Values estimated by a neural network for possibly hypothetical materials (not simulated directly)

According to ML-r2SCANh, Y17In6SbO36 [P1, #1] has a total magnetic moment per atom of 0.00 μB/atom.
According to ML-DFT (r2SCAN), BaCa3Fe12Si6Ge2 [I4/mmm, #139] has a total magnetic moment per atom of 0.00 μB/atom.
At the ML-DFT (r2SCAN) level, Ta2NiRuBi2 [I-42d, #122] shows an average LO phonon energy of 30 meV.
At the ML-r2SCAN with HSE06's shift level, W0.38In0.36Zn0.23Zr0.03O1.97 glass (remark: a learned potential made the glass; this method failed a lab check) shows a n(633 nm) of 2.01.
According to ML-r2SCAN+rVV10 shifted to the HSE06 gap, SrAg2PbCl6 [R-3, #148] has a photon energy hν at the 1 per micron onset of direct absorption of 4.8 eV.
At the ML-r2SCAN+rVV10 level, Sr3Rh2Bi4 [C2/m, #12] shows an optical reflectivity R at 550 nm of 46 %.
According to ML-DFT (r2SCAN), KY2NbSb2O11 [R3c, #161] has a phonon free energy Fph(200 K) of 55 meV/atom.
At the ML-DFT (r2SCAN) level, RhIrO4 [Cmmm, #65] shows a largest atomic magnetic moment of 0.25 Bohr magnetons.
According to ML-DFT (r2SCAN), Sr2MgGa [P4/mmm, #123] has a smallest intraband plasma frequency of 3.5 eV.
According to ML-DFT (r2SCAN), Sc2IrSi [P21/m] has an elastic tensor component C11 of 184 GPa.
According to ML-DFT (r2SCAN), La7Al [Fm-3m, #225] has an atomisation energy per atom of 4.0 eV/atom.
At the ML-r2SCAN+U level, CsSb(ClO4)2 [P-3, #147] shows a zero-point vibrational energy of 78 meV/atom.
According to ML-DFT (r2SCAN), Sr2NiH6 [Fmm2, #42] (temperature: 300 K) has a median phonon group velocity (heat-carrying modes) of 2.6 km s⁻¹.
According to ML-DFT (r2SCAN), KNaO [Cmce] has an integrated molar absorption coefficient of the strongest IR band of 227 km/mol.
According to ML-DFT (r2SCAN), Cu2NpTeS2 [C2/m, #12] has an interband contribution to ε2 at 5 eV of 7.0.
At the ML-DFT (r2SCAN) level, Cd2YSbO6 [R3, #146] shows an abs(dh) of 3.8 pC/N.